Learned estimates of DFT results for possibly hypothetical materials (not simulated directly)

ML-r2SCAN run on Ca4NiSi3 in Pmm2 finished: imaginary part of the dielectric constant due to interband transitions at 5 eV = 6.0